Predictions of a model fitted to DFT for real and hypothetical materials.

- CsKPb2Cl6 in R3: ML-r2SCAN+rVV10 effective hole mass for density of states calculations 0.45 m0
- NpGa2P2 in Pnma: ML-DFT-r2SCAN lowest unscreened intraband plasma energy over electric-field directions 0.74 eV
- Mg2Zr3Al3Cu4 in P-6: ML-DFT-r2SCAN localised surface plasmon Q factor (−ε_1/ε_2) for 633 nm light 0.06
- Ti5V2Ir in I4/mcm: ML-DFT-r2SCAN ρ·λ 19.9 ×10⁻¹⁶ Ω m²